Approximate values from a learned model for possibly hypothetical materials (not simulated directly):

Task: estimate the ML-r²SCAN result for europium stannate (Eu2Sn2O7) (Fd-3m, #227) (for T = 300 K).
Answer: median lifetime (heat carriers) 29 ps

Q: What does ML-r²SCAN+rVV10 give for Bi4O3Se3 (R3m, #160) (for T = 300 K)?
A: The median lifetime (heat carriers) is 7 ps.

Q: What does ML-r²SCAN give for NaBaF3 (Pnma) (at 300 K)?
A: The median lifetime (heat carriers) is 5 ps.

Task: estimate the ML-r²SCAN+U result for CoGaAlO4 (P4122, #91) (for T = 300 K).
Answer: median lifetime (heat carriers) 34 ps

Q: What does ML-r²SCAN+rVV10 give for Ba2OBr2 (Ibam, #72) (for T = 300 K)?
A: The median lifetime (heat carriers) is 5 ps.

Q: What does ML-r²SCAN give for SrHgO2 (Cmcm, #63) (for T = 300 K)?
A: The median lifetime (heat carriers) is 17 ps.

Q: What does ML-r²SCAN give for MgGe2B12 (Pnma, #62) (for T = 300 K)?
A: The median lifetime (heat carriers) is 32 ps.

Q: What does ML-r²SCAN+rVV10 give for GaBS3 (Cmc21, #36) (for T = 300 K)?
A: The median lifetime (heat carriers) is 25 ps.